A fitted model's guesses for materials that may not exist.

- Ag2MgTiS4 in Pc, neutral S vacancy defect (VS): ML-r2SCAN+rVV10 change in net magnetic moment per vacancy 0.000 μB
- TlNdO2 in R-3m, native Nd interstitial (Nd(i)), at the defect's most favorable μ limit: ML-r2SCAN+rVV10 with HSE06 band edges (remark: further charges may be stable) E_form at the VBM (q = +2) 2.98 eV
- Ba2Si4Sn2PoO11 in P4/nmm: ML-r2SCAN+rVV10 and r2SCAN conduction-band Fröhlich electron–phonon coupling constant 2.40
- C34H28CaN2O8P2 in C2: ML-r2SCAN+rVV10 shifted to the HSE06 gap direct absorption onset at α = 10 μm⁻¹ 4.19 eV
- BF3 in R-3c: ML-r2SCAN frequency of the strongest IR mode 1104 cm⁻¹
- La2Pd6Cu in C2/m: ML-r2SCAN reflectivity at 550 nm 50.1 %
- BaSr8Mg3S9O3 in Immm: ML-r2SCAN+rVV10 phonon contribution to the Helmholtz free energy (T = 298 K) -10 meV per atom
- C4H8CdF4MoN2O4 in P3_221: ML-r2SCAN+rVV10 energy separation between the two highest valence bands 0.004 eV